Surrogate-model predictions

formula, method, remark, result
R-3m PdCoO2(01-12) on Pnma NiGe(101), ML-r2SCAN+rVV10, -, ideal work of separation (W_sep) 2.28 J m-2
CoGa(110)/CaZn2As2(0001) junction, ML-r2SCAN+rVV10, this method failed a lab check: work of separation, ideal work of separation (W_sep) 1.4 J m-2
HfSiO4(101)/P(010) junction, ML-r2SCAN+rVV10, -, ideal work of separation (W_sep) 0.55 J m-2
NiSi2(111)/TeO3(0001) junction, ML-r2SCAN+rVV10, this method failed a lab check: work of separation, ideal work of separation (W_sep) 4.51 J m-2
Be(10-11)/Mo2B(211) junction, ML-r2SCAN+rVV10, -, ideal work of separation (W_sep) 4.42 J m-2
PdCoO2(01-12)/RbLuSe2(10-14) junction, ML-r2SCAN+rVV10, this method failed a lab check: work of separation, ideal work of separation (W_sep) 0.75 J m-2
RbF(100)/BaZnOS(010) junction, ML-r2SCAN+rVV10, -, ideal work of separation (W_sep) 0.35 J m-2
TiSi2(010) (Cmcm)/Mo3Al2C(100) junction, ML-r2SCAN+rVV10, -, ideal work of separation (W_sep) 4.28 J m-2
AlTi4N3(0001)/AuSn(0001) junction, ML-r2SCAN+rVV10, -, ideal work of separation (W_sep) 3.67 J m-2
CuS(0001)/ZnGeP2(110) junction, ML-r2SCAN+rVV10, this method failed a lab check: work of separation, ideal work of separation (W_sep) 0.93 J m-2
YZn(100)/CaHBr(001) junction, ML-r2SCAN+rVV10, this method failed a lab check: work of separation, ideal work of separation (W_sep) 0.34 J m-2
V6C5(0001)/Ti2AlC(0001) junction, ML-r2SCAN+rVV10, -, ideal work of separation (W_sep) 6.03 J m-2
VRh3(100)/CuAlTe2(103) junction, ML-r2SCAN+rVV10, this method failed a lab check: work of separation, ideal work of separation (W_sep) 2.76 J m-2
NbIr3(100)/As(0001) junction, ML-r2SCAN+rVV10, -, ideal work of separation (W_sep) 2.89 J m-2
Fm-3m TiN(100) on Fm-3m Pb(111), ML-r2SCAN+rVV10, -, ideal work of separation (W_sep) 0.83 J m-2
Ir(001) deposited on Nb2O5(100), ML-r2SCAN+rVV10, this method failed a lab check: a work of adhesion's change between two substrates, separation work 1.54 J m-2
Cu3Al(021)/TaRu(110) junction, ML-r2SCAN+rVV10, -, ideal work of separation (W_sep) 3.98 J m-2
Fe(100)/Sn(110) junction, ML-r2SCAN+rVV10, -, ideal work of separation (W_sep) 2.72 J m-2
P63/mmc Ti2InN(0001) on Fm-3m ErAs(100), ML-r2SCAN+rVV10, -, ideal work of separation (W_sep) 2.63 J m-2
Fe(110) deposited on BaO-terminated BaZrO3(001), ML-r2SCAN+rVV10, this method failed a lab check: a work of adhesion's change between two substrates, separation work 1.16 J m-2
NbIr3(110)/LuIr2(100) junction, ML-r2SCAN+rVV10, -, ideal work of separation (W_sep) 4.69 J m-2
Ni(111)/ScPd3(100) junction, ML-r2SCAN+rVV10, -, ideal work of separation (W_sep) 3.89 J m-2
SrGa2Te4(110)/CdBr2(0001) junction, ML-r2SCAN+rVV10, -, ideal work of separation (W_sep) 0.18 J m-2
Fm-3m Al(100) on R-3m LiPb(11-20), ML-r2SCAN+rVV10, -, ideal work of separation (W_sep) 1.14 J m-2